# ML estimates for known or invented materials

According to ML-r2SCAN+rVV10, monoclinic CeSe₂I₂(001) [C2/m, No. 12] (from the bulk band edges) has an ionization energy of 6.09 eV.